KF(100)/cubic ZnS(100) heterostructure, fit 2 by ML-r2SCAN+rVV10 with HSE06 band edges → VBM of KF relative to ZnS -3.73 eV
Pnma SrCO3(101) on Cmc21 Gd3GaO6(110) by ML-r2SCAN+rVV10 with HSE06 band edges (remark: 4f levels left out) → VBM of SrCO3 relative to Gd3GaO6 -0.68 eV
MoSe2(0001)/SiGe(110) heterostructure by ML-r2SCAN+rVV10 with HSE06 band edges → VBM of MoSe2 relative to SiGe -0.37 eV
BeS(110)/BeTe(110) heterostructure by ML-r2SCAN+rVV10 with HSE06 band edges → VBM of BeS relative to BeTe -1.88 eV
R-3c NaNO3(10-14) on Pnma SrCaGe(001) by ML-r2SCAN+rVV10 with HSE06 band edges → VBM of NaNO3 relative to SrCaGe -4.66 eV
Fm-3m PbTe(110) on I4/mmm K2MgH4(001) by ML-r2SCAN+rVV10 with HSE06 band edges → VBM of PbTe relative to K2MgH4 0.79 eV
P-31m CaSb2O6(10-11) on P63mc CdBr2(0001) by ML-r2SCAN+rVV10 with HSE06 band edges → VBM of CaSb2O6 relative to CdBr2 -0.83 eV
La2O2Te(102)/Zr3GeO8(101) heterostructure by ML-r2SCAN+rVV10 with HSE06 band edges → VBM of La2O2Te relative to Zr3GeO8 3.04 eV
SrNiF6(10-10)/InP(110) heterostructure by ML-r2SCAN+rVV10 with HSE06 band edges → VBM of SrNiF6 relative to InP -3.18 eV
AgBr(110)/ThOS(001) heterostructure by ML-r2SCAN+rVV10 with HSE06 band edges → VBM of AgBr relative to ThOS 0.45 eV
Bi12GeO20(100)/La2SiO5(100) heterostructure by ML-r2SCAN+rVV10 with HSE06 band edges → VBM of Bi12GeO20 relative to La2SiO5 0.55 eV
NaTmS2(10-14)/BeSe(110) heterostructure by ML-r2SCAN+rVV10 with HSE06 band edges (remark: 4f levels left out) → VBM of NaTmS2 relative to BeSe -0.60 eV
Cu2CdSnTe4(001)/LiI(100) heterostructure by ML-r2SCAN+rVV10 with HSE06 band edges → VBM of Cu2CdSnTe4 relative to LiI 1.67 eV
ZnSiAs2(100)/Li2Te(110) heterostructure, fit 2 by ML-r2SCAN+rVV10 with HSE06 band edges → VBM of ZnSiAs2 relative to Li2Te 0.77 eV
RuSi(110)/MgSb2O6(100) heterostructure by ML-r2SCAN+rVV10 with HSE06 band edges → VBM of RuSi relative to MgSb2O6 3.22 eV
Ar(100)/trigonal La2O3(0001) heterostructure by ML-r2SCAN+rVV10 with HSE06 band edges → VBM of Ar relative to La2O3 -4.90 eV
Fm-3m CsF(110) on I4/mmm BaO2(001) by ML-r2SCAN+rVV10 with HSE06 band edges → VBM of CsF relative to BaO2 -2.11 eV
NaI(100)/LiH(110) heterostructure by ML-r2SCAN+rVV10 with HSE06 band edges → VBM of NaI relative to LiH -0.54 eV
K2HgO2(001)/cubic GaN(100) heterostructure by ML-r2SCAN+rVV10 with HSE06 band edges → VBM of K2HgO2 relative to GaN -1.81 eV
CaHCl(001)/LaCuO2(01-12) heterostructure by ML-r2SCAN+rVV10 with HSE06 band edges → VBM of CaHCl relative to LaCuO2 -1.62 eV
InI(001)/trigonal La2O3(0001) heterostructure by ML-r2SCAN+rVV10 with HSE06 band edges → VBM of InI relative to La2O3 2.08 eV
GaS(0001)/monoclinic BiVO4(11-1) heterostructure by ML-r2SCAN+rVV10 with HSE06 band edges → VBM of GaS relative to BiVO4 0.32 eV
R-3m Sr3V2O8(0001) on R-3m RbLaS2(0001), fit 2 by ML-r2SCAN+rVV10 with HSE06 band edges → VBM of Sr3V2O8 relative to RbLaS2 -1.63 eV
MgPSe3(0001)/SnO2(100) heterostructure by ML-r2SCAN+rVV10 with HSE06 band edges → VBM of MgPSe3 relative to SnO2 2.28 eV
cubic C(100)/rhombohedral Al2O3(01-12) heterostructure by ML-r2SCAN+rVV10 with HSE06 band edges → VBM of C relative to Al2O3 3.66 eV
ZnTe(110)/MgTi2O5(001) heterostructure by ML-r2SCAN+rVV10 with HSE06 band edges → VBM of ZnTe relative to MgTi2O5 2.50 eV
hexagonal GaN(10-10)/SrN6(113) heterostructure by ML-r2SCAN+rVV10 with HSE06 band edges → VBM of GaN relative to SrN6 1.02 eV
R-3m Bi2Te2Se(0001) on I-4 Cu2ZnSnS4(001) by ML-r2SCAN+rVV10 with HSE06 band edges → VBM of Bi2Te2Se relative to Cu2ZnSnS4 -0.32 eV
rhombohedral BaTiO3(11-20)/AlF3(11-20) heterostructure by ML-r2SCAN+rVV10 with HSE06 band edges → VBM of BaTiO3 relative to AlF3 3.71 eV
ZnSb2O6(100)/Si(110) heterostructure, fit 2 by ML-r2SCAN+rVV10 with HSE06 band edges → VBM of ZnSb2O6 relative to Si -2.86 eV
Pnnm CaCl2(110) on I-42d ZnGeAs2(110) by ML-r2SCAN+rVV10 with HSE06 band edges → VBM of CaCl2 relative to ZnGeAs2 -3.55 eV
MgGeAs2(001)/SrGeTeO6(0001) heterostructure by ML-r2SCAN+rVV10 with HSE06 band edges → VBM of MgGeAs2 relative to SrGeTeO6 2.67 eV